1. ZnAs (Pbca), Cr on As's site, in the growth that favours it most: ML-r²SCAN with HSE06 band edges (remark: further charges may be stable) formation energy ΔEf with the Fermi level at the center of the bandgap 2.02 eV
2. Be2TeS (I-42d), interstitial H, in the growth that favours it most: ML-r²SCAN with HSE06 band edges (remark: further charges may be stable) formation energy ΔEf with the Fermi level at the center of the bandgap 2.14 eV
3. BaZn5S6 (C2/m), Li on Ba's site, in the growth that favours it most: ML-r²SCAN with HSE06 band edges (remark: further charges may be stable) formation energy ΔEf with the Fermi level at the center of the bandgap -0.18 eV
4. cubic double perovskite Ba2ZnWO6, W on the Zn site (W_Zn), in the growth regime where the defect forms most readily: ML-r²SCAN with HSE06 band edges (remark: further charges may be stable) formation energy ΔEf with the Fermi level at the center of the bandgap -2.30 eV
5. trigonal Ga35VN36 (#156), C at the N position (C_N), in the growth regime where the defect forms most readily: ML-r²SCAN+rVV10 with HSE06 band edges (remark: further charges may be stable) formation energy ΔEf with the Fermi level at the center of the bandgap 1.18 eV
6. monoclinic CaCdGe2O6 (#15), O monovacancy (V_O), in the growth regime where the defect forms most readily: ML-r²SCAN with HSE06 band edges (remark: further charges may be stable) formation energy ΔEf with the Fermi level at the center of the bandgap 0.42 eV
7. monoclinic ThMgMnMo6Se10 (#15), Th monovacancy (V_Th), in the growth regime where the defect forms most readily: ML-r²SCAN+rVV10 with HSE06 band edges (remark: further charges may be stable) formation energy ΔEf with the Fermi level at the center of the bandgap 0.52 eV
8. tetragonal TlDySe4 (#125), Tl monovacancy (V_Tl), in the growth regime where the defect forms most readily: ML-r²SCAN+rVV10 with HSE06 band edges (remark: further charges may be stable) formation energy ΔEf with the Fermi level at the center of the bandgap -0.43 eV